{"formula": "Ba8Ga9Ni4Ge3Pt16", "sg": "No. 2", "xc": "ML-r2SCAN meta-GGA", "remark": "probably metallic, and in good metals electrons carry most of the heat", "minimum lattice thermal conductivity [W/(m K)]": 0.497}
{"formula": "MgMnAl2", "sg": "Cmcm", "xc": "ML-r2SCAN meta-GGA", "remark": "probably metallic, and in good metals electrons carry most of the heat", "minimum lattice thermal conductivity [W/(m K)]": 1.27}
{"formula": "scandium gallium carbide (Sc2GaC)", "sg": "No. 30", "xc": "ML-r2SCAN meta-GGA", "remark": "probably metallic, and in good metals electrons carry most of the heat", "minimum lattice thermal conductivity [W/(m K)]": 1.20}
{"formula": "strontium barium copper fluoride (SrBaCu2F8)", "sg": "No. 82", "xc": "ML-r2SCAN meta-GGA", "minimum lattice thermal conductivity [W/(m K)]": 0.740}
{"formula": "Sc4GeB2In", "sg": "No. 187", "xc": "ML-r2SCAN meta-GGA", "remark": "probably metallic, and in good metals electrons carry most of the heat", "minimum lattice thermal conductivity [W/(m K)]": 1.09}
{"formula": "YMg4Pt intermetallic", "sg": "No. 51", "xc": "ML-r2SCAN meta-GGA", "remark": "probably metallic, and in good metals electrons carry most of the heat", "minimum lattice thermal conductivity [W/(m K)]": 0.671}
{"formula": "Hf2Zn intermetallic", "sg": "No. 139", "xc": "ML-r2SCAN meta-GGA", "remark": "probably metallic, and in good metals electrons carry most of the heat", "minimum lattice thermal conductivity [W/(m K)]": 0.666}
{"formula": "C2H6ClCuTe", "sg": "P21/c", "xc": "ML-r2SCAN+rVV10", "minimum lattice thermal conductivity [W/(m K)]": 0.612}
{"formula": "Ti2Ni3Rh3", "sg": "R-3", "xc": "ML-r2SCAN meta-GGA", "remark": "probably metallic, and in good metals electrons carry most of the heat", "minimum lattice thermal conductivity [W/(m K)]": 1.29}
{"formula": "V5Ti4Ru intermetallic", "sg": "No. 123", "xc": "ML-r2SCAN meta-GGA", "remark": "probably metallic, and in good metals electrons carry most of the heat", "minimum lattice thermal conductivity [W/(m K)]": 1.12}
{"formula": "Mg2TiF8", "sg": "C2/m", "xc": "ML-r2SCAN meta-GGA", "minimum lattice thermal conductivity [W/(m K)]": 1.40}
{"formula": "Ra2Ag3H2F9", "sg": "No. 63", "xc": "ML-r2SCAN meta-GGA", "minimum lattice thermal conductivity [W/(m K)]": 0.556}